Surrogate-model predictions for known or invented materials (not calculations):

ML-DFT-r2SCAN predicts that monoclinic Fe2Ge2OY2 in No. 12 has a largest gap in the vibrational density of states (VDOS) of 83 cm⁻¹.

ML-DFT-r2SCAN predicts that SiGa2 in Fm-3m has a largest gap in the vibrational density of states (VDOS) of 47 cm⁻¹.

ML-DFT-r2SCAN gives KLiSeO4 in P31c a largest gap in the vibrational density of states (VDOS) of 364 cm⁻¹.

ML-DFT-r2SCAN gives TaS in Pnma a largest gap in the vibrational density of states (VDOS) of 59 cm⁻¹.

ML-DFT-r2SCAN gives orthorhombic BaCaTe in No. 62 a largest gap in the vibrational density of states (VDOS) of 7 cm⁻¹.

ML-DFT-r2SCAN predicts that rhombohedral Ir25Mn3 in No. 146 has a largest gap in the vibrational density of states (VDOS) of 5 cm⁻¹.

ML-r²SCAN+rVV10 gives triclinic AcP2Se8Y in No. 2 a largest gap in the vibrational density of states (VDOS) of 124 cm⁻¹.

ML-r²SCAN+U predicts that monoclinic FeNaO6SSm in No. 4 has a largest gap in the vibrational density of states (VDOS) of 123 cm⁻¹.